A fitted model's guesses.

| Compound | Space group | Method | Shear modulus [GPa] |
|---|---|---|---|
| F12Nb2Sr | #15 | ML-r2SCAN+U+rVV10 | 13.5 |